Machine-learning estimates, not calculations

## α-B6O(01-12)/β-TeO3(01-12)
estimated r²SCAN+rVV10 results
work of separation: 5.8 J/m²

## tetragonal TaMoN(001)/tetragonal Hf2Ge(211)
estimated r²SCAN+rVV10 results
work of separation: 2.3 J/m²

## cubic Rb3AuO(110)/tetragonal BaO2(001)
estimated r²SCAN+rVV10 results
work of separation: 0.5 J/m²

## δ-Ni2Si(001)/fcc Ag(111)
estimated r²SCAN+rVV10 results
work of separation: 2.5 J/m²

## α-MoGe2(100)/cubic Mo3Si(100)
estimated r²SCAN+rVV10 results
work of separation: 3.7 J/m²

## rhombohedral Sr2NI(10-14)/trigonal Te(10-10)
estimated r²SCAN+rVV10 results
work of separation: 0.6 J/m²

## Td-WTe2(001)/cubic BeSe(111)A
estimated r²SCAN+rVV10 results
remark: this method failed a lab check: work of separation
work of separation: 0.4 J/m²

## Fm-3m ScSe(100) on P43212 SiO2(001)
estimated r²SCAN+rVV10 results
remark: this method failed a lab check: work of separation
work of separation: 2.4 J/m²